{"formula": "Cl6 Mn1 V1", "sg": "#2", "xc": "ML-r2SCAN+U", "energy separation to the next valence band of the same spin [eV]": 0.106}
{"formula": "F6 Rb3 Y1", "sg": "#225", "xc": "ML-DFT (r2SCAN)", "bulk/shear modulus ratio": 3.28}
{"formula": "Mg3 Mn3 Mo2 O12 W1", "sg": "#2", "xc": "ML-r2SCAN+U", "highest zone-centre LO frequency [1/cm]": 755}
{"formula": "indium monosulfide", "sg": "#58", "xc": "ML-r2SCAN+rVV10", "vibrational Helmholtz energy A_vib at 600 K [meV atom⁻¹]": -161}
{"formula": "B2 C2 La1", "sg": "#127", "xc": "ML-DFT (r2SCAN)", "real permittivity ε′ at 633 nm": 3.0}
{"formula": "Bi12 Li1 Ru4", "sg": "#204", "xc": "ML-r2SCAN+rVV10", "cohesive energy (E_coh) [eV atom⁻¹]": 3.43}
{"formula": "Cl2 Li5 N1", "sg": "#166", "xc": "ML-DFT (r2SCAN)", "in-plane (ab) hole effective mass [m₀]": 1.29}
{"formula": "Cu1 Ga1 Pd2 Zn2", "sg": "#26", "xc": "ML-DFT (r2SCAN)", "cohesive energy (E_coh) [eV atom⁻¹]": 3.40}
{"formula": "Be4 Ca5 La1", "sg": "#123", "xc": "ML-DFT (r2SCAN)", "interband part of Im ε(ω) at a photon energy of 1.25 eV": 17.3}
{"formula": "Be6 Cl4 H18 P2 Si1", "sg": "#150", "xc": "ML-r2SCAN+rVV10 shifted to the HSE06 gap", "birefringence (λ = 589 nm)": 0.032}
{"formula": "MgSb2Te4", "sg": "R-3m", "xc": "ML-r2SCAN+rVV10 shifted to the HSE06 gap", "E_onset (direct absorption, α = 1/μm) [eV]": 1.07}
{"formula": "F12 Fe2 Ni3", "sg": "#2", "xc": "ML-r2SCAN+U", "electron density-of-states effective mass [m₀]": 20.2}
{"formula": "NbAs(001) deposited on HfRu(100)", "xc": "ML-r2SCAN+rVV10", "contact potential difference [eV]": -0.03}
{"formula": "MgAuCl5", "sg": "P-1", "case": "at 300 K", "xc": "ML-DFT (r2SCAN)", "percentage contribution of four-phonon processes to the scattering of heat-carrying phonons": 16.0}
{"formula": "RuAl(110) in contact with Fe2P-type Pd₂Si(11−21)", "xc": "ML-r2SCAN+rVV10", "interface spacing [Å]": 1.92}
{"formula": "La2 O6 Sn1 Sr1", "sg": "#148", "xc": "ML-DFT (r2SCAN)", "hydrostatic bulk modulus [GPa]": 97}